{"compound": "Pt(111) bonded to Li3PO4(010)", "method": "ML-r²SCAN+rVV10 with HSE06 band edges", "n-type SBH [eV]": 5.10}
{"compound": "Al(001) bonded to Sn-terminated SrSnO3(010)", "method": "ML-r²SCAN+rVV10 with HSE06 band edges", "n-type SBH [eV]": 0.11}
{"compound": "Ir(001) bonded to LiCl(110)", "method": "ML-r²SCAN+rVV10 with HSE06 band edges", "n-type SBH [eV]": 4.06}
{"compound": "Os(0001) bonded to BeAl2O4(100)", "method": "ML-r²SCAN+rVV10 with HSE06 band edges", "n-type SBH [eV]": 5.38}
{"compound": "Cr(110) bonded to NaTaO3(120)", "method": "ML-r²SCAN+rVV10 with HSE06 band edges", "n-type SBH [eV]": 0.00}
{"compound": "Fe(110) bonded to LaAlO3(10−14)", "method": "ML-r²SCAN+rVV10 with HSE06 band edges", "n-type SBH [eV]": 1.34}
{"compound": "In(101) bonded to CaTiO3(001)", "method": "ML-r²SCAN+rVV10 with HSE06 band edges", "n-type SBH [eV]": 0.15}
{"compound": "Al(111) bonded to PbF2(110)", "method": "ML-r²SCAN+rVV10 with HSE06 band edges", "n-type SBH [eV]": 1.77}